Estimates, from a fitted model

Columns: ML-estimated band gap [eV]; ML-estimated thermal conductivity [W/(m K)]; ML-estimated bulk modulus [gigapascals]
Cu₆PS₅Br₀.₅I₀.₅ | 2.16, 0.9, 72
Cs2NaSbBr6 | 2.49, 0.32, 16
Ge₃P₆C₂O₂₅ | 6.49, 3.7, 49
Ge₀.₃Sn₀.₇Se | 0.92, 0.9, 36
Rb2NaBiCl6 | 3.19, 0.51, 19
NaGa(CN)₄ | 6.72, 3.3, 15
VBi(SeS4)2 (P21/c) | 1.16, 0.9, 18
Li₂Sb₄Pb₂Se₉ | 0.80, 0.68, 37
As₃Cu | 0.85, 4.6, 68
Ba₂KBO₃F₂ (R32) | 5.85, 1.3, 51
Cu3NbS3.7Se0.3 | 2.51, 3.2, 44
RbNdGeS₄ | 3.21, 1.0, 25
ZnSiH₂I₄ | 3.58, 1.2, 12
Eu2YInS5 | 1.79, 1.4, 59
YCu1.5Ag1.5Se3 | 1.02, 0.62, 61
Rb₃Ta₂PS₁₁ (Cc) | 2.26, 0.8, 18
K₂Hg(SnS₃)₂ | 2.45, 0.78, 21
AgSbIn₂Se₂ | 0.65, 1.1, 46
Ag₂.₁Cu₀.₉PS₄ (Pmn2₁) | 2.42, 0.41, 63
Bi₂S₀.₄₅Te₂.₅₅ | 0.25, 1.0, 37
Er₂ZnTe₄ | 0.97, 1.2, 41
Cd₀.₅₄Ni₀.₄₆GeO₃ | 3.43, 4.5, 140
Al₀.₉Ga₀.₁As | 2.25, 22, 74
ZrW2Cl12 | 1.98, 1.6, 14
K₄.₉Na₀.₁GaSe₄ | 2.68, 0.9, 20
K₃In₃Si₇Se₂₀ | 2.41, 0.74, 23
AgCaGaF₆ | 5.58, 1.4, 64
Sr₃Cu₁.₉₂Cd₀.₀₈Cl₂O₄ | 1.56, 3.0, 76
BaNd₂Sn₃O₁₀ | 4.02, 2.8, 170
K2Mg3TiCd12Se18 | 1.99, 1.2, 41
KNd₀.₇La₀.₃GeSe₄ | 2.23, 0.77, 24
Yb5AgS8 | 1.77, 1.6, 80